Estimated by a model fitted to DFT

ML-r2SCAN+rVV10 predicts that Pt2Si3 (0001) on top of La2O2S (0001) (remark: this method failed a lab check: work of separation) has a work of separation of 1.95 J/m².
ML-r2SCAN+rVV10 predicts that Th (111) on top of Nb3Si2 (110) has a work of separation of 3.81 J/m².
ML-r2SCAN+rVV10 gives Pt (111) on top of MgNb2O6 (100) (remark: this method failed a lab check: work of separation) a work of separation of 1.06 J/m².
ML-r2SCAN+rVV10 predicts that Ti6Ge5 (011) on top of Ni3S2 (21-31) has a work of separation of 2.93 J/m².
ML-r2SCAN+rVV10 gives PdGa (100) on top of TaSe3 (10-2) a work of separation of 0.91 J/m².
ML-r2SCAN+rVV10 gives CuAl (10-1) on top of Pt (111) a work of separation of 4.43 J/m².
ML-r2SCAN+rVV10 gives TmAu (110) on top of SrHg (110) a work of separation of 1.58 J/m².